Learned estimates of DFT results for possibly hypothetical materials

When the β-AlGaO3/β-Al1.5Ga0.5O3 heterojunction, strained to β-Al0.5Ga1.5O3 (−201) is calculated with an ML model of a dielectric-dependent hybrid+SOC (remark: this method failed a lab check), the valence band offset Ev(first layer) − Ev(second layer) is 0.19 eV.

When rhombohedral Bi2Te3(0001) deposited on monoclinic YTaO4(010) is calculated with ML-r2SCAN+rVV10 with HSE06 band edges, the valence band offset Ev(film) − Ev(substrate) is 3.12 eV.

When Bi3ScSe6(001) surface (P21/m) is calculated with ML-r2SCAN, the γ_surf is 0.23 J m⁻².

We ran ML-r2SCAN+rVV10 on BL MnSb2F12 (remark: this method failed a lab check) and found that its work of separation is 0.279 J m⁻².

When Zr2Zn3 (Cmce) is calculated with ML-r2SCAN, the estimated bandgap energy is 0.00 eV.

We ran an ML model of a dielectric-dependent hybrid+SOC on Sr0.5Pb0.5SnO3/LaScO3 on BiScO3(001) (remark: this method failed a lab check) and found that its conduction band offset Ec(second layer) − Ec(first layer) is 2.37 eV.

When interstitial Po in Cu3NbPo4 (P-43m) is calculated with ML-r2SCAN+rVV10 with HSE06 band edges (remark: further charges may be stable), the charge-state transition level (+/0) referenced to the VBM is 0.51 eV.

We ran ML-r2SCAN+rVV10 on a neutral missing Cu atom (v(Cu)) in CaCuP2 (Cmcm) (under copper-rich conditions) and found that its formation energy is 0.55 eV.